Estimates from a network trained on simulations for materials that may not exist

Ga4Rh3NiY2 (space group P-4m2) | ML-r2SCAN | interband ε2 (1 eV): 38
Co5V4Zr (space group P4/mmm) | ML-r2SCAN | interband ε2 (1 eV): 28
SnZr3 (space group P6_3/mmc) | ML-r2SCAN | interband ε2 (1 eV): 42
RhZn3Si2 (space group Pmc2_1) | ML-r2SCAN | interband ε2 (1 eV): 27
WMo3Pd4 (space group Amm2) | ML-r2SCAN | interband ε2 (1 eV): 54
BiGa5Ca5 (space group P-6m2) | ML-r2SCAN | interband ε2 (1 eV): 31
Hf4SeS (space group P2_1/c) | ML-r2SCAN | interband ε2 (1 eV): 29
Al4Ru5Sb (space group P4/mmm) | ML-r2SCAN | interband ε2 (1 eV): 6
Ta3Nb4La2 (space group C2/m) | ML-r2SCAN | interband ε2 (1 eV): 49
MgAu6Ag2 (space group P-62m) | ML-r2SCAN | interband ε2 (1 eV): 30
Ag8Ni18In6YP3 (space group Pm) | ML-r2SCAN | interband ε2 (1 eV): 38
TlHgScSm (space group F-43m) | ML-r2SCAN | interband ε2 (1 eV): 33